These calculated values have been blurred a little, so none is exact.

What does approximate HSE06 give for the pairing energy for neutral defects (energy released on pairing) of the Lu-Al pair (Lu_Hf–Al_Hf) in monoclinic hafnia (remark: the host may rearrange around Al_Hf–Lu_Hf(0))? about 1.2 eV.
Property: pairing energy for neutral defects (energy released on pairing); system: the Mg-In pair (Mg_Hf–In_Hf) in monoclinic hafnia (remark: the host may rearrange around In_Hf–Mg_Hf(0)); approximate HSE06 value: about 0.65 eV.
Evaluating the pairing energy for neutral defects (energy released on pairing) for the vacancy-B pair (V_Si–B_Si) in beta-silicon carbide (remark: B_Si–v_Si(0) can rearrange into a lower defect; B_Si–v_Si can rearrange into a lower defect; v_Si can rearrange into a lower defect) with approximate HSE06 gives 1.24 eV.
Based on approximate HSE06, the pairing energy for neutral defects (energy released on pairing) for the P-P pair (P_Si–P_Si) in hafnon (hafnium orthosilicate) is estimated at about 2.6 eV.
Approximate HSE06 pairing energy for neutral defects (energy released on pairing) for Sn on In's site next to a vacancy of Ga in CuAu-I ordered InGaAs2 (P-4m2, an ordered alloy) (remark: Sn_In–v_Ga can rearrange into a lower defect; v_Ga can rearrange into a lower defect): 1.31 eV.
The pairing energy for neutral defects (energy released on pairing) for the F-As pair (F_O–As_Ge) in argutite (germania), according to approximate HSE06, is 1.34 eV.
According to approximate HSE06, the pairing energy for neutral defects (energy released on pairing) for Ca on Ga's site next to Li on Ga's site in wurtzite GaN (P63mc) (remark: the host may rearrange around Ca_Ga–Li_Ga(0)) equals 1.53 eV.
With exchange and correlation described by approximate HSE06, the pairing energy for neutral defects (energy released on pairing) for In on Sn's site next to Y on Sn's site in alpha-SnO (P4/nmm) is about 0.80 eV.
For the pairing energy for neutral defects (energy released on pairing) for the Cl-Be pair (Cl_O–Be_Ga) in β-gallium(III) oxide, the approximate HSE06 value is 4.4 eV.
If approximate HSE06 is used for a divacancy (V2) (V_Si–V_Si) in Si (silicon), the resulting pairing energy for neutral defects (energy released on pairing) is about 2.69 eV.
The approximate HSE06 value of the pairing energy for neutral defects (energy released on pairing) for the H-Al pair (H_i–Al_Ga) in GaN (gallium(III) nitride) is 0.15 eV.
Estimated pairing energy for neutral defects (energy released on pairing) for the H-La pair (H_i–La_Al) in alpha-aluminum oxide (approximate HSE06): 1.0 eV.
Modelling S on As's site next to Si on In's site in CuAu-I ordered InGaAs2 (P-4m2, an ordered alloy) with approximate HSE06, one finds that the pairing energy for neutral defects (energy released on pairing) is about -0.63 eV.
